Approximate values from a learned model for real and hypothetical materials:

Within ML-r2SCAN with hybrid band edges, amorphous Ga0.7Si0.3O1.65 on Ge (remark: a learned potential made the glass; this method failed a lab check) is found to have a conduction-band offset ΔE$_c$ (barrier for electrons) of 1.28 eV. InGaAs$_2$ covered by a-Y$_{0.7}$Ga$_{0.3}$O$_{1.5}$ was studied in ML-r2SCAN with hybrid band edges (remark: a learned potential made the glass; this method failed a lab check), where its conduction-band offset ΔE$_c$ (barrier for electrons) equals 2.25 eV. Within ML-r2SCAN with hybrid band edges, InGaAs$_2$ covered by a-GeO$_2$ (remark: a learned potential made the glass; this method failed a lab check) is found to have a conduction-band offset ΔE$_c$ (barrier for electrons) of 1.72 eV. Within ML-r2SCAN with hybrid band edges, GaN covered by a-Nd$_{0.6}$Al$_{0.4}$O$_{1.5}$ (remark: a learned potential made the glass; this method failed a lab check; 4f levels left out) is found to have a conduction-band offset ΔE$_c$ (barrier for electrons) of 1.82 eV.